Estimates from a network trained on simulations

ML-r2SCAN+rVV10 run on K2SO4 (010) on a Cu15Si4 (110) substrate (remark: this method failed a lab check) finished: work of separation = 0.7 J/m²
ML-r2SCAN+rVV10 run on Fm-3m LiBr(100) on C2/m HgCdO2(010) (remark: this method failed a lab check) finished: work of separation = 0.6 J/m²
ML-r2SCAN+rVV10 run on HoMg (100) on a GdScO3 (001) substrate (remark: this method failed a lab check) finished: work of separation = 2.0 J/m²
ML-r2SCAN+rVV10 run on Nb5Te4 (110) on a TaP (101) substrate (remark: this method failed a lab check) finished: work of separation = 1.4 J/m²
ML-r2SCAN+rVV10 run on Pnma Rb2ZnCl4(001) on P3221 SiO2(01-11) (remark: this method failed a lab check) finished: work of separation = 0.7 J/m²
ML-r2SCAN+rVV10 run on CaO (100) on a rhombohedral LaAlO3 (01-12) substrate (remark: this method failed a lab check) finished: work of separation = 0.9 J/m²
ML-r2SCAN+rVV10 run on Cm InGa3N4(010) [wurtzite (11-20)] on P-4m2 Ga2AsP(001) [zincblende (100)] (remark: this method failed a lab check) finished: work of separation = 1.7 J/m²
ML-r2SCAN+rVV10 run on Pnma Ni2Si(100) on Pbam Ru5Si3(010) (remark: this method failed a lab check) finished: work of separation = 4.4 J/m²
ML-r2SCAN+rVV10 run on RbBr (110) on a LiCoO2 (10-14) substrate (remark: this method failed a lab check) finished: work of separation = 0.3 J/m²
ML-r2SCAN+rVV10 run on Nb5Se4 (110) on a cubic CdS (110) substrate (remark: this method failed a lab check) finished: work of separation = 0.6 J/m²
ML-r2SCAN+rVV10 run on Ni3N (10-11) on a CaMg2N2 (0001) substrate, lattice match 2 (remark: this method failed a lab check) finished: work of separation = 2.2 J/m²
ML-r2SCAN+rVV10 run on La2O2S (01-11) on a trigonal SiO2 (01-11) substrate (remark: this method failed a lab check) finished: work of separation = 1.7 J/m²
ML-r2SCAN+rVV10 run on Ni3S2 (10-11) on a Cu3NbSe4 (100) substrate (remark: this method failed a lab check) finished: work of separation = 0.9 J/m²
ML-r2SCAN+rVV10 run on PdCoO2 (0001) on a TaON (100) substrate (remark: this method failed a lab check) finished: work of separation = 2.8 J/m²
ML-r2SCAN+rVV10 run on Ba2MgWO6 (100) on a Si3Ge (210) [diamond structure (310)] substrate (remark: this method failed a lab check) finished: work of separation = 1.5 J/m²
ML-r2SCAN+rVV10 run on R-3m Al4C3(0001) on R-3m BaGeF6(11-20) (remark: this method failed a lab check) finished: work of separation = 0.4 J/m²
ML-r2SCAN+rVV10 run on I4/mmm Th2N2Te(102) on P21/c SrNb2O6(101) (remark: this method failed a lab check) finished: work of separation = 1.3 J/m²
ML-r2SCAN+rVV10 run on Sr3BiN (100) on a ZnSe (100) substrate (remark: this method failed a lab check) finished: work of separation = 1.5 J/m²
ML-r2SCAN+rVV10 run on V2B3 (010) on a ZrSi2 (010) substrate (remark: this method failed a lab check) finished: work of separation = 4.8 J/m²
ML-r2SCAN+rVV10 run on Nb4AlC3 (0001) on a ZnGa2O4 (111) substrate (remark: this method failed a lab check) finished: work of separation = 3.0 J/m²
ML-r2SCAN+rVV10 run on I41/a BaMoO4(001) on Pm-3m NiAl(110) (remark: this method failed a lab check) finished: work of separation = 0.9 J/m²
ML-r2SCAN+rVV10 run on CeO2 (111) on a Rb2CaH4 (001) substrate (remark: this method failed a lab check) finished: work of separation = 0.4 J/m²
ML-r2SCAN+rVV10 run on BaTiSi3O9 (0001) on a HfGeO4 (112) substrate, lattice match 2 (remark: this method failed a lab check) finished: work of separation = 2.3 J/m²
ML-r2SCAN+rVV10 run on VRh3 (100) on a KHgF3 (100) substrate (remark: this method failed a lab check) finished: work of separation = 3.2 J/m²
ML-r2SCAN+rVV10 run on Pm-3m FeNi3(110) on Fd-3m ZrW2(111) (remark: this method failed a lab check) finished: work of separation = 5.5 J/m²
ML-r2SCAN+rVV10 run on BaAg5 (0001) on a ZnGeP2 (110) substrate (remark: this method failed a lab check) finished: work of separation = 1.4 J/m²
ML-r2SCAN+rVV10 run on NaMgAs (001) on a PbZrO3 (001) substrate (remark: this method failed a lab check) finished: work of separation = 1.2 J/m²
ML-r2SCAN+rVV10 run on P-3m1 ZrTe2(0001) on Pmn21 Cu2CdSiS4(110) (remark: this method failed a lab check) finished: work of separation = 0.3 J/m²
ML-r2SCAN+rVV10 run on LuMg (100) on a Ba3P14 (010) substrate (remark: this method failed a lab check) finished: work of separation = 3.1 J/m²
ML-r2SCAN+rVV10 run on K2PtCl6 (100) on a ThRh3 (111) substrate (remark: this method failed a lab check) finished: work of separation = 0.9 J/m²
ML-r2SCAN+rVV10 run on Zr3Ge (100) on a NaCl (100) substrate (remark: this method failed a lab check) finished: work of separation = 0.7 J/m²
ML-r2SCAN+rVV10 run on Gd2BiO2 (001) on a Mg3Nb6O11 (10-10) substrate (remark: this method failed a lab check) finished: work of separation = 2.4 J/m²